crystal, symmetry, system, theory, remark, result
CaSi on an AlSb(001) substrate, -, -, ML-r2SCAN with HSE06 band edges, this method failed a lab check, n-SBH 0.69 eV
C12H44Cl6N6O4, P-1, -, ML-DFT-r2SCAN, -, static dielectric constant κ 4.83
PdZn on a GaN(000-1) substrate, -, -, ML-r2SCAN with HSE06 band edges, this method failed a lab check, n-SBH 1.93 eV
trigonal C2H5N5, P31, -, ML-DFT-HSE06, -, ΔE_f -0.01 eV atom⁻¹
cubic Pd6Te(321), Pm-3, -, ML-DFT-r2SCAN, -, work function Φ 4.76 eV
monoclinic CaNiVO5, C2/c, -, ML-r2SCAN+rVV10, -, modulus of elasticity in shear 41.6 GPa
amorphous Zr45Al32Hf23 oxide, -, -, ML-r2SCAN with HSE06's shift, a learned potential made the glass; this method failed a lab check, estimated Tauc bandgap E_g 5.32 eV
CuAu(101)/rhombohedral perovskite-structured LaAlO3(10−14), -, -, ML-r2SCAN+rVV10 with HSE06 band edges, -, n-SBH 1.84 eV
BeAl6GaSnP9, P-1, "(01-1) surface, from the bulk band edges", ML-DFT-r2SCAN, -, ionization potential (IP) 5.72 eV
trigonal TiSn2Se6, P-31m, -, ML-r2SCAN+rVV10, -, estimated band gap 0.34 eV
ScTi2N3, C2/m, (10-1) surface, ML-DFT-r2SCAN, -, work function Φ 2.45 eV
a-W16Ti12O72, -, -, ML-DFT-r2SCAN, a learned potential made the glass, static dielectric constant ε_0 15.8
a-GeAsTe (atomic ratio Ge:As:Te = 39:10:51), -, -, ML-r2SCAN+rVV10, a learned potential made the glass, modulus of elasticity in tension 26.3 GPa
cubic GeGa53, F-43m, -, ML-DFT-HSE06, -, ΔE_f 0.02 eV atom⁻¹
"largely disordered NiSb/Al2O3 stack, with 7 interfacial O atoms per nm²", -, -, ML-DFT-r2SCAN, a learned potential made the glass; this method failed a lab check, effective workfunction Φ_eff 5.53 eV
Ba3CaU2O9, P-3m1, -, ML-r2SCAN+U, -, CBM effective mass 4.3 m_0